Estimates, from a fitted model

# ML-estimated workfunction [eV]; ML-estimated Debye characteristic temperature [K]; ML-estimated atomic volume [Å³]; ML-estimated modulus of elasticity [GPa]; ML-estimated formation enthalpy [eV/atom]
Ce3Bi5Os = 3.72 160 28.3 73 -0.69
KBi0.42Sb0.58Te2 = 4.44 160 35.8 36.2 -0.57
Eu2Mn2O7 = 5.10 500 11.31 231 -2.69
Ag2O0.2Te0.8 = 4.88 140 21.2 35.8 -0.14
CaMn0.85Pt0.15Sb2 = 3.90 230 25.5 66 -0.66
RbFe2P2 = 1.36 330 19.79 87 -0.55
MgSi2 = 4.29 460 20.1 80 -0.03
PWAuSe6 = 5.45 160 25.2 31.5 -0.21
Ru0.96Fe0.04 = 5.15 530 13.58 463 0.02
La0.54Ca0.46O6 = 5.24 280 15.66 34.3 -0.99
InPt = 4.40 230 19.33 137 -0.55
YbGe6Os4 = 4.41 310 16.18 206 -0.29
Nb0.6Br0.4 = 3.78 220 21.4 72 -0.60
Sr0.5Ce0.5B6 (Pm-3m) = 2.56 770 9.93 312 -0.50
C2Se (C2/c) = 4.80 180 19.12 16.0 0.50
Sb2O2S = 5.05 250 18.80 48.9 -1.07
Ti0.6Ta0.4C0.96 = 3.96 710 10.68 513 -0.95
Zn0.76Hg1.24As2 (P63mc) = 4.73 190 22.7 66 -0.04
O3Ga5 = 4.27 360 14.61 106 -1.29
Zr3SiC2 = 3.90 600 14.82 298 -1.01
CuF = 5.70 230 13.38 37.5 -1.20
Ba0.47Sr0.53TiO3 = 4.31 470 12.35 224 -3.45
CuSb(AsSe3)2 = 5.31 180 24.8 33.3 -0.17
NbGa (Fm-3m) = 4.31 370 16.46 207 -0.38
GePbS2 = 4.67 190 23.4 44.0 -0.47
CeGdSb2 = 3.85 220 31.2 83 -1.27
Cu4O(GeO3)3 (P-1) = 6.23 400 11.49 109 -1.41
TlBi0.2Sb0.8Te2 = 4.77 160 32.9 48.8 -0.23
Zr5Pd3 = 3.94 230 19.67 104 -0.53
Zn1.76Sn0.24N2 = 4.75 480 11.63 184 -0.08
Tl2Sb = 4.11 110 29.5 31.2 -0.05